MgCO3(10−14)–Ag(111) interface by ML-r²SCAN+rVV10 (remark: this method failed a lab check) → interface separation energy 0.44 J/m2
Os(0001) on Al-ended LiAlO2(101) (γ-LiAlO2 structure) by ML-r²SCAN+rVV10 (remark: this method failed a lab check) → interface separation energy 1.76 J/m2
MgSiN2(100)–In(101) interface by ML-r²SCAN+rVV10 (remark: this method failed a lab check) → interface separation energy 1.34 J/m2
TiN(001)–Ru(0001) interface by ML-r²SCAN+rVV10 (remark: this method failed a lab check) → interface separation energy 2.90 J/m2